# Properties predicted by machine learning for known or invented materials

- Ba2Ag3InSb4 (barium silver indium antimonide) (space group P-4m2): ML-r2SCAN+rVV10 plasma frequency 4.3 eV
- intermetallic SrPd6Zn5 (space group Cmmm): ML-r2SCAN plasma frequency 5.1 eV
- Sr8Zn21Ni3Pd7Pt (space group P2_1/m): ML-r2SCAN plasma frequency 3.2 eV
- K2Na14TiAl2W (space group C2/m): ML-r2SCAN plasma frequency 2.5 eV
- intermetallic Ti8Y2Sn (space group P-1): ML-r2SCAN plasma frequency 1.3 eV
- intermetallic Sr3Au2 (space group R-3): ML-r2SCAN, from the Fermi surface mean plasma frequency 2.3 eV
- Sc4MgC2Te (space group P-6m2): ML-r2SCAN plasma frequency 2.9 eV
- Na2NiAu4 (space group I4/mmm): ML-r2SCAN plasma frequency 3.7 eV
- intermetallic La10Sn3Au5 (space group I4/mmm): ML-r2SCAN plasma frequency 1.9 eV
- Ba6Ge5N2 (space group P4mm): ML-r2SCAN plasma frequency 1.5 eV
- Sc2Pt6B (scandium platinum boride) (space group Fm-3m): ML-r2SCAN plasma frequency 3.3 eV
- Zn4Ga14BiAs (zinc gallium bismuth arsenide) (space group Cm): ML-r2SCAN plasma frequency 4.9 eV
- Zr5N6 (zirconium nitride) (space group C2/m): ML-r2SCAN plasma frequency 4.4 eV
- Th2Cd2Te (thorium cadmium telluride) (space group R-3m): ML-r2SCAN+rVV10, from the Fermi surface mean plasma frequency 2.8 eV
- intermetallic Ta3MoTc3 (space group Cmmm): ML-r2SCAN plasma frequency 5.3 eV
- Pu6GaSe3S2 (space group C2/m): ML-r2SCAN plasma frequency 1.1 eV
- TaAl2Ir (space group I4/mmm): ML-r2SCAN plasma frequency 4.1 eV
- Tm3Ti12NbSn2Bi6 (space group Cmmm): ML-r2SCAN plasma frequency 1.7 eV
- MgMo2ZrN4 (space group Imma): ML-r2SCAN plasma frequency 3.3 eV
- LaYZrNi3As4 (space group P4/mmm): ML-r2SCAN plasma frequency 3.4 eV
- VC5Ga2 (space group I4/mmm): ML-r2SCAN plasma frequency 3.6 eV
- ScTa4NiAs2 (space group I4/mmm): ML-r2SCAN plasma frequency 3.2 eV
- Zr6CoGe2 (space group P-62m): ML-r2SCAN plasma frequency 3.2 eV
- Ba5Rh4 (space group C2/m): ML-r2SCAN plasma frequency 1.9 eV